ML estimates for possibly hypothetical materials

[ML-r²SCAN+rVV10 shifted to the HSE06 gap] ordered MgTe0.5S0.5 (P3m1): refractive index at 589 nm (across c) = 2.24
[ML-r²SCAN shifted to the HSE06 gap] BaZnCu2(GaO3)2F2 (P-3): refractive index at 589 nm (across c) = 1.92
[ML-r²SCAN shifted to the HSE06 gap] SrSn(NbO4)2 (P-3): refractive index at 589 nm (across c) = 1.84
[ML-r²SCAN+rVV10 shifted to the HSE06 gap] Cs2TiBrCl5 (I4mm): refractive index at 589 nm (across c) = 1.99
[ML-r²SCAN+rVV10 shifted to the HSE06 gap] BaSe3 (P-421m): refractive index at 589 nm (across c) = 3.17
[ML-r²SCAN shifted to the HSE06 gap] YZnPO (R-3m): refractive index at 589 nm (across c) = 2.93
[ML-r²SCAN+rVV10 shifted to the HSE06 gap] LiCdScBr6 (P-31c): refractive index at 589 nm (across c) = 2.04
[ML-r²SCAN+rVV10 shifted to the HSE06 gap] SbBr3F2 (I-4): refractive index at 589 nm (across c) = 1.98
[ML-r²SCAN+U shifted to the HSE06 gap] Fr3WF8 (I-42m): refractive index at 589 nm (across c) = 1.61
[ML-r²SCAN+rVV10 shifted to the HSE06 gap] RaS3 (P63/m): refractive index at 589 nm (across c) = 2.36
[ML-r²SCAN+U shifted to the HSE06 gap] CoPtCl6 (R-3): refractive index at 589 nm (across c) = 2.42
[ML-r²SCAN shifted to the HSE06 gap] Cs2ThI6 (P42/mnm): refractive index at 589 nm (across c) = 1.96
[ML-r²SCAN+U shifted to the HSE06 gap] Cs2NbF5 (P4/mmm): refractive index at 589 nm (across c) = 1.52
[ML-r²SCAN+rVV10 shifted to the HSE06 gap] K3In2Cl9 (R-3c): refractive index at 589 nm (across c) = 1.75
[ML-r²SCAN shifted to the HSE06 gap] PdHfF6 (R-3): refractive index at 589 nm (across c) = 1.56
[ML-r²SCAN shifted to the HSE06 gap] KCoO2 (R-3m): refractive index at 589 nm (across c) = 2.32